Formula	Symmetry	System	Functional	Remark	Result
Ca3Nb6S11	P-3m1	(10-10) facet, from the bulk band edges	ML-DFT (r2SCAN)	-	VBM depth below vacuum 3.8 eV
amorphous tin barium oxide (Ba/(Sn+Ba) = 0.29)	-	-	ML-r2SCAN+rVV10	a learned potential made the glass	ΔEf -2.1 eV per atom
Mo6Nb4O27Sn	C2	-	ML-DFT (r2SCAN)	-	formation energy -2.3 eV per atom
amorphous Ge29As12Sb4Te55	-	-	ML-r2SCAN with HSE06's shift	a learned potential made the glass; this method failed a lab check	estimated band gap energy by the Tauc method 0.5 eV